Output of a DFT surrogate for materials that may not exist (not calculations):

* CaSn2Br6 [#12]: ML-HSE06 estimated band gap 3.20 eV
* AgMnAsO4 [P-1]: ML-HSE06 estimated band gap 2.27 eV